Values estimated by a neural network for real and hypothetical materials:

When the (100) surface of V2TeO6 in P42/mnm (from the bulk band edges) is calculated with ML-HSE06, the valence band maximum below the vacuum level is 7.53 eV.

We ran ML-r2SCAN+rVV10 on the (010) facet of AgBiSe3Zn in Cm (from the bulk band edges) and found that its valence band maximum below the vacuum level is 5.18 eV.

When the (221) facet of chromium metaphosphate in C2/c (from the bulk band edges) is calculated with ML-HSE06, the valence band maximum below the vacuum level is 9.31 eV.

We ran ML-HSE06 on the (001) facet of As2GeO8Sr in C2/m (from the bulk band edges) and found that its valence band maximum below the vacuum level is 5.74 eV.

We ran ML-HSE06 on the (100) facet of CaFeO6Si2 in C2/c (from the bulk band edges) and found that its valence band maximum below the vacuum level is 4.18 eV.

We ran ML-HSE06 on the (110) facet of Bi2CdO4 in I41/amd (from the bulk band edges) and found that its valence band maximum below the vacuum level is 6.23 eV.

We ran ML-HSE06 on the (001) facet of potassium heptafluoroprotactinate(V) in C2/c (from the bulk band edges) and found that its valence band maximum below the vacuum level is 10.11 eV.

When the (102) facet of O12P4PbRb2 in I-4 (from the bulk band edges) is calculated with ML-r²SCAN, the valence band maximum below the vacuum level is 7.20 eV.

We ran ML-HSE06 on the (100) surface of Ga2Te2Se in Pm-3 (from the bulk band edges) and found that its valence band maximum below the vacuum level is 5.83 eV.

When the (110) facet of BeCdTe2 in I-42d (from the bulk band edges) is calculated with ML-HSE06, the valence band maximum below the vacuum level is 5.67 eV.

When the (001) facet of tribarium tungstate in C2 (from the bulk band edges) is calculated with ML-HSE06, the valence band maximum below the vacuum level is 3.98 eV.

When the (001) facet of aluminum monotelluride in P2/m (from the bulk band edges) is calculated with ML-HSE06, the valence band maximum below the vacuum level is 5.25 eV.

We ran ML-HSE06 on the (10-14) facet of CoGaLa2O6 in R-3 (from the bulk band edges) and found that its valence band maximum below the vacuum level is 7.26 eV.

When the (101) facet of C9H10AgNO2 in Imma (from the bulk band edges) is calculated with ML-HSE06, the valence band maximum below the vacuum level is 5.71 eV.

We ran ML-r²SCAN on the (31-2) facet of AlMgN3Si in Cc (from the bulk band edges) and found that its valence band maximum below the vacuum level is 5.81 eV.

When the (21-1) surface of Cd3(HPO4)(SeO3)2·H2O in P-1 (from the bulk band edges) is calculated with ML-HSE06, the valence band maximum below the vacuum level is 7.99 eV.